Estimates for ideal, clean interfaces

compound  functional  remark  work of separation [J/m^2]
rhombohedral NiTiO3(0001) covered by cubic YZn(111)  estimated r2SCAN+rVV10  this method failed a lab check: work of separation  3.26
tetragonal LaOF(100) covered by hexagonal MoP(0001)  estimated r2SCAN+rVV10  this method failed a lab check: work of separation  1.37
marcasite-type NiSb2(010) covered by L12 TmIn3(111)  estimated r2SCAN+rVV10  -  1.37
rhombohedral Te4O9(0001) covered by hexagonal PbI2(0001)  estimated r2SCAN+rVV10  -  0.22
orthorhombic ZrGe2(021) covered by tetragonal CoSn2(110)  estimated r2SCAN+rVV10  -  1.64
Fm-3m Au(110) on Cmcm TiSi2(001)  estimated r2SCAN+rVV10  -  2.52
SiO2(100) (rutile structure) covered by K(110)  estimated r2SCAN+rVV10  this method failed a lab check: a work of adhesion's change between two substrates  0.78
Fm-3m PmPo(100) on I4/mmm WSi2(001)  estimated r2SCAN+rVV10  -  2.08
cubic SrO(100) covered by hexagonal MgTe(10-10)  estimated r2SCAN+rVV10  -  0.72
cubic HfN(100) covered by cubic Sc3InN(100)  estimated r2SCAN+rVV10  -  3.84
tetragonal NbPd3(112) covered by tetragonal Ni2B(110)  estimated r2SCAN+rVV10  -  4.02
cubic LiBr(100) covered by orthorhombic Bi2S3(100)  estimated r2SCAN+rVV10  -  0.29
I4/mcm TiSb2(110) on Fm-3m Ag(110)  estimated r2SCAN+rVV10  -  1.74
cubic CdTe(100) covered by hexagonal HfB2(10-11)  estimated r2SCAN+rVV10  this method failed a lab check: work of separation  1.71
Fd-3m Ca2Nb2O7(110) on P21/m HfS3(001)  estimated r2SCAN+rVV10  -  0.27
cubic LaS(100) covered by cubic Cu3Au(110)  estimated r2SCAN+rVV10  -  1.74
orthorhombic Cu2GeTe3(010) covered by pyrochlore Bi2Ir2O7(110)  estimated r2SCAN+rVV10  -  0.98
rhombohedral Ti5Al2C3(0001) covered by cubic TiW(111) [bcc (111)]  estimated r2SCAN+rVV10  -  4.28
hexagonal MoP(10-10) covered by cubic HfRu(111)  estimated r2SCAN+rVV10  -  4.48
tetragonal AlGaAs2(100) [zincblende (110)] covered by mullite-type Bi2Al4O9(100)  estimated r2SCAN+rVV10  -  1.28
hexagonal Ru(10-10) covered by orthorhombic RuB2(110)  estimated r2SCAN+rVV10  -  4.49
Pa-3 PdSb2(100) on Fm-3m HfC(100)  estimated r2SCAN+rVV10  -  1.35
C2/m Sr2Ru3O10(100) on Fm-3m Rb2S(111)  estimated r2SCAN+rVV10  this method failed a lab check: work of separation  0.56
cubic InSb(110) covered by rhombohedral PdCoO2(01-12)  estimated r2SCAN+rVV10  this method failed a lab check: work of separation  0.95